Neural-network predictions for possibly hypothetical materials (not simulated directly).

When P63/mmc Nb4AlC3(0001) on P21 HfZrO4(10-2) [ferroelectric hafnia (210)] is calculated with ML-r²SCAN+rVV10 (remark: this method failed a lab check), the W_sep is 1.97 J/m2.

When Ni3Ge(110)/SrO2(001) is calculated with ML-r²SCAN+rVV10 (remark: this method failed a lab check), the W_sep is 3.07 J/m2.

We ran ML-r²SCAN+rVV10 on CaF2(110)/Ta2O5(100) (remark: this method failed a lab check) and found that its W_sep is 0.90 J/m2.

When Mo3Si(110)/trigonal SiO2(01-11) is calculated with ML-r²SCAN+rVV10 (remark: this method failed a lab check), the W_sep is 2.39 J/m2.

When Ca4Bi2O(001)/CsAu(100) is calculated with ML-r²SCAN+rVV10 (remark: this method failed a lab check), the W_sep is 0.79 J/m2.

We ran ML-r²SCAN+rVV10 on BaGeF6(01-12)/RbCl(100) (remark: this method failed a lab check) and found that its W_sep is 0.30 J/m2.

We ran ML-r²SCAN+rVV10 on Ni(111)/BeP2(110) (remark: this method failed a lab check) and found that its W_sep is 2.63 J/m2.

When Pm-3m KMgF3(110) on F-43m GaP(110) is calculated with ML-r²SCAN+rVV10 (remark: this method failed a lab check), the W_sep is 0.90 J/m2.

When HgCdTe2(001) [zincblende (100)]/bcc W(100) is calculated with ML-r²SCAN+rVV10 (remark: this method failed a lab check), the W_sep is 2.45 J/m2.

We ran ML-r²SCAN+rVV10 on Pm-3n W(100) on I41/a CaWO4(101) (remark: this method failed a lab check) and found that its W_sep is 1.42 J/m2.

When P4/nmm BiOCl(001) on P42/mnm Ti2N(110) is calculated with ML-r²SCAN+rVV10 (remark: this method failed a lab check), the W_sep is 1.95 J/m2.

We ran ML-r²SCAN+rVV10 on NbB2(10-11)/hexagonal MoS2(0001) (remark: this method failed a lab check) and found that its W_sep is 0.68 J/m2.

We ran ML-r²SCAN+rVV10 on P63/mcm Zr5Si3(0001) on Pbcn Mo2C(010) (remark: this method failed a lab check) and found that its W_sep is 4.45 J/m2.

When Nb(100)/ZnSe(110) is calculated with ML-r²SCAN+rVV10 (remark: this method failed a lab check), the W_sep is 2.18 J/m2.

When SrIn2P2(10-12)/AgInTe2(001) is calculated with ML-r²SCAN+rVV10 (remark: this method failed a lab check), the W_sep is 1.18 J/m2.

When cubic CdSe(110)/AlB2-type YSi2(10-10) is calculated with ML-r²SCAN+rVV10 (remark: this method failed a lab check), the W_sep is 0.71 J/m2.

We ran ML-r²SCAN+rVV10 on P63/mmc NiAs(10-10) on C2/c LiTa3O8(110) (remark: this method failed a lab check) and found that its W_sep is 0.39 J/m2.

When R-3m Ge4As2Te7(0001) on Fm-3m TiN(100) is calculated with ML-r²SCAN+rVV10 (remark: this method failed a lab check), the W_sep is 0.70 J/m2.

When SnTe(111)/PtS(101) is calculated with ML-r²SCAN+rVV10 (remark: this method failed a lab check), the W_sep is 0.94 J/m2.

When I4/mmm Sm2O2Te(103) on Fm-3m LiF(100) is calculated with ML-r²SCAN+rVV10 (remark: this method failed a lab check), the W_sep is 0.51 J/m2.

When NdMg2(100)/InN(11-20) is calculated with ML-r²SCAN+rVV10 (remark: this method failed a lab check), the W_sep is 2.66 J/m2.

When YIr2(100)/Cs2ZrCl6(100) is calculated with ML-r²SCAN+rVV10 (remark: this method failed a lab check), the W_sep is 0.47 J/m2.

We ran ML-r²SCAN+rVV10 on Pd3S(001)/Pd(100) (remark: this method failed a lab check) and found that its W_sep is 3.12 J/m2.

We ran ML-r²SCAN+rVV10 on Os(10-10)/orthorhombic BaTiO3(100) (remark: this method failed a lab check) and found that its W_sep is 2.46 J/m2.